Estimates for ideal, clean interfaces

{"compound": "P63/mmc Tc(10-10) on P63/mmc NbSe2(0001)", "method": "ML-predicted r²SCAN+rVV10", "work of separation W_sep [J/m^2]": 2.11}
{"compound": "tetragonal MoSi2(001)/cubic Ca(110)", "method": "ML-predicted r²SCAN+rVV10", "work of separation W_sep [J/m^2]": 2.49}
{"compound": "Pnnm CuSe2(101) on P63/mmc Co(0001)", "method": "ML-predicted r²SCAN+rVV10", "work of separation W_sep [J/m^2]": 2.49}
{"compound": "marcasite-type NiSb2(010)/tetragonal K2HgO2(110)", "method": "ML-predicted r²SCAN+rVV10", "remark": "this method failed a lab check: work of separation", "work of separation W_sep [J/m^2]": 0.48}